Estimated by a model fitted to DFT

We ran estimated r²SCAN+rVV10 on P63/mmc Nb2AlC(0001) on Fm-3m Pd(111) and found that its W_sep is 5.51 J m⁻².

When Nb(110) bonded to Ga2O3(100) (β-gallia type) is calculated with estimated r²SCAN+rVV10 (remark: this method failed a lab check: a work of adhesion's change between two substrates), the W_sep is 1.66 J m⁻².

When I-42d CuInSe2(110) on Pm-3m Ca3PN(110) is calculated with estimated r²SCAN+rVV10, the W_sep is 1.02 J m⁻².

When Fd-3m TiW(110) [bcc (110)] on R-3m Bi(01-12) is calculated with estimated r²SCAN+rVV10, the W_sep is 2.55 J m⁻².

We ran estimated r²SCAN+rVV10 on Pm-3n Nb3Au(100) on F-43m GaP(110) (remark: this method failed a lab check: work of separation) and found that its W_sep is 2.73 J m⁻².

We ran estimated r²SCAN+rVV10 on Pm-3m YbHg(110) on P4/mmm MnPt(001) and found that its W_sep is 2.43 J m⁻².

We ran estimated r²SCAN+rVV10 on P63/mmc Ru(0001) on I4/mmm Pt2Si(101) and found that its W_sep is 3.52 J m⁻².

When I4/mcm TiSb2(101) on Pm-3m LiTl(100) is calculated with estimated r²SCAN+rVV10, the W_sep is 1.34 J m⁻².